Estimated by a model fitted to DFT

## o-HfO2 (space group Pca21), substitutional Ta on the Hf sublattice beside K replacing a Hf atom
ML-predicted HSE06 results
binding energy (Fermi level at the conduction band's bottom): -1.42 eV

## crystalline InGaZnO4, with Ga and Zn ordered in rows, Ca on Ga's site next to Ga on Zn's site
estimated HSE06 results
binding energy at E_F = the valence band's top: -0.07 eV

## wurtzite GaN (space group P63mc), Ta occupying one Ga site and Y at a site normally held by Ga side by side
ML-HSE06 results
complex binding energy, Ta_Ga(+2) + Y_Ga(0) → Ta_Ga–Y_Ga(+2): 0.19 eV

## monoclinic ZrO2 (space group P21/c), Ti on Zr's site next to Zn on Zr's site
ML-estimated HSE06 results
binding energy of the +2 complex: 0.2 eV

## zinc-blende BN, Cu on B's site next to Zn on B's site
surrogate HSE06 results
remark: shallow levels aren't counted
0/-1 charge-state transition energy above the VBM: 1.09 eV

## diamond cubic Si, pair made of yttrium on a lattice site and interstitial vanadium
ML-HSE06 results
binding energy of the complex (energy cost of separating the pair) for Y_Si× + vanadiumᵢ•• ⇌ (Y_Si-vanadiumᵢ)••: 1.1 eV

## 4H-SiC (space group P63mc), Ag on Si's site next to Sb on Si's site
ML-estimated HSE06 results
charge-neutral pair binding energy: 2.61 eV

## zinc-blende InP (space group F-43m), nearest-neighbor pair of O on the P site and substitutional I on the P sublattice
ML-HSE06 results
binding energy of the complex formed via I_P(+2) + O_P(+1) → I_P–O_P(+3): -0.34 eV

## orthorhombic Si2N2O, Be at an interstitial site in the first coordination shell of the N monovacancy
ML-estimated HSE06 results
remark: shallow levels aren't counted
-1/-2 charge-state transition energy above the VBM: 6.1 eV

## bixbyite Sc2O3, 1NN complex of one Be atom in place of a host Sc atom with a single C atom replacing Sc
estimated HSE06 results
remark: shallow levels aren't counted
charge transition level (0/-2) below the conduction band minimum: 1.34 eV

## hafnon, HfSiO4, first-neighbour pair formed by the B_Hf substitutional defect and the Mn interstitial
ML-estimated HSE06 results
remark: shallow levels aren't counted
ε(-3/-4) − E_V: 7.08 eV

## MoS2 (space group P63/mmc), O atom at an interstitial site in charge state 0, bulk 2H
ML-estimated r2SCAN results
migration barrier: 1.5 eV

## β-Ga2O3, 1NN complex of one Ag atom in place of a host Ga atom with the Ni interstitial
surrogate HSE06 results
remark: shallow levels aren't counted
0/-1 ionization level above the VBM: 3.49 eV

## BAs, vacancy-assisted Zr on B sites (with V_B) carrying total charge +1, zinc-blende
estimated r2SCAN results
rate-limiting migration barrier: 4.07 eV

## α-quartz SiO2, K interstitial as a nearest neighbour of an extra Na atom between lattice sites
ML-estimated HSE06 results
remark: shallow levels aren't counted
E(+2/0) − E_VBM: 5.13 eV

## Cu2O, diffusing Co interstitials [0], cuprite
surrogate HSE06 results
hopping barrier for long-range diffusion: 0.52 eV

## Ge, Cl_i in charge state -1, diamond-cubic
ML-HSE06 results
migration enthalpy: 1.15 eV

## AlAs (space group F-43m), interstitial F atoms [+1], zinc-blende
surrogate r2SCAN results
migration barrier: 1.37 eV

## α-Al2O3, K at a site normally held by Al adjacent to substitutional Zn on the Al site
ML-predicted HSE06 results
remark: shallow levels aren't counted
0/-1 thermodynamic level (from VBM): 1.37 eV

## beta-Si3N4, one Fe atom in an interstitial position directly beside B at a site normally held by Si
surrogate HSE06 results
remark: shallow levels aren't counted
energy of the 0/-1 transition below the conduction band bottom: 1.74 eV

## TiN (space group Fm-3m), Co migration by the vacancy mechanism, rock-salt, on N's site, paired with a vacancy of N
surrogate r2SCAN results
rate-limiting migration barrier: 3.62 eV

## wurtzite ZnO, arsenic atom occupying an oxygen site next to a hafnium atom occupying a zinc site
surrogate HSE06 results
charge-neutral pair binding energy: 2.24 eV

## hexagonal La2O3, Br_O-Fe_i complex
estimated HSE06 results
remark: shallow levels aren't counted
ε(+3/+2) − E_V: 2.39 eV

## rhombohedral LiTaO3, B(i)^-1
ML-predicted r2SCAN results
hopping barrier for long-range diffusion: 1.34 eV

## rutile SnO2, Cd_Sn–V_Sn complex in the -6 charge state
estimated HSE06 results
migration enthalpy: 2.1 eV

## Hf0.5Zr0.5O2 in hafnia's polar orthorhombic form, with Hf and Zr in alternate (001) planes, Zr vacancy beside an Y_Hf substitution
ML-predicted HSE06 results
remark: shallow levels aren't counted
location of ε(-2/-3) above the valence band edge: 1.91 eV

## zinc-blende GaP (space group F-43m), nearest-neighbor pair of N on the P site and a Fe_Ga substitution
ML-predicted HSE06 results
binding energy evaluated at the valence band's top: 0.21 eV

## zinc-blende GaSb, Mn_i^+2
ML-estimated HSE06 results
migration energy: 0.64 eV

## CuAu-type InGaAs2, nearest-neighbour pair of Sc occupying one In site and one Ge atom in place of a host In atom, an ordered alloy
surrogate HSE06 results
reaction energy gain for Ge_In(+1) + Sc_In(0) → Ge_In–Sc_In(+1): -0.03 eV

## diamond, complex of N at a site normally held by C and the Se-on-C substitution at nearest-neighbour separation
ML-HSE06 results
remark: shallow levels aren't counted
(0/-1) level measured from the valence band maximum: 4.44 eV

## Y2O3 (space group Ia-3), vacancy-assisted Ti on Y sites (with V_Y) in charge state -3, bixbyite
ML-estimated HSE06 results
migration barrier: 2.67 eV

## CdTe, interstitial Ta atom, q = +5, zinc-blende
ML-predicted HSE06 results
activation energy for migration: 1.83 eV